Q: What does ML-r2SCAN give for monoclinic ScCa2GeAs [P2_1/m, #11]?
A: The zero point energy is 29.7 meV/atom.

Task: estimate the ML-r2SCAN result for monoclinic ZnLa2Si [P2_1/m, #11].
Answer: elastic constant (C66) 34.4 GPa

Q: What does ML-r2SCAN give for a neutral Ba vacancy in BaNa3Sr3MoO8 [P-1] (Ba-rich)?
A: The change of net moment is -0.15 μB.

Q: What does ML-r2SCAN+rVV10 shifted to the HSE06 gap give for NaTe2Cl5 [Cmcm]?
A: The refractive index at 589 nm is 2.59.